Task: estimate the ML-r2SCAN result for Ba₄Gd₃Ti₂Al₂Si₄Rh₁₀ (space group P3).
Answer: unscreened plasma frequency 2.24 eV

Task: estimate the ML-r2SCAN result for SrCaLaSn (space group Pnma).
Answer: unscreened plasma frequency 1.40 eV

Task: estimate the ML-r²SCAN+rVV10 result for Ba₃YSb₂ (space group Immm).
Answer: unscreened plasma frequency 1.78 eV

Q: What does ML-r2SCAN give for Ca₃La₆CoPt₃Rh₂ (space group P2₁/c)?
A: The unscreened plasma frequency is 1.98 eV.

Task: estimate the ML-r2SCAN result for Ge₂SbO₆ (space group C2/c).
Answer: unscreened plasma frequency 1.34 eV

Q: What does ML-r2SCAN give for Ba₂AuZn₃Ga₄ (space group P-4m2)?
A: The unscreened plasma frequency is 4.75 eV.

Q: What does ML-r2SCAN give for Ba₃In₃Ga (space group C2/m)?
A: The unscreened plasma frequency is 2.07 eV.

Task: estimate the ML-r2SCAN result for Fe₁₅Cr (space group P1).
Answer: unscreened plasma frequency 4.11 eV